Machine-learning estimates, not calculations

Task: estimate the estimated r2SCAN+rVV10 result for TaBO4(110) [I41/amd]/PbI2(0001) [P63mc] [4H polytype].
Answer: work of separation per unit area 0.23 J m⁻²

Q: What does estimated r2SCAN+rVV10 give for RuAl(110) on PdCoO2(01−11) (delafossite structure) (remark: this method has passed no lab check, and failed one on pairs that react)?
A: The interface separation energy is 2.95 J m⁻².

Task: estimate the estimated r2SCAN+rVV10 result for ZrNi3(10-10) [P63/mmc]/BaH2(100) [Pnma] (remark: this method failed a lab check: work of separation).
Answer: work of separation per unit area 1.97 J m⁻²

Q: What does estimated r2SCAN+rVV10 give for Sn(100) [I41/amd]/BaO2(001) [I4/mmm] (remark: this method failed a lab check: work of separation)?
A: The work of separation per unit area is 0.47 J m⁻².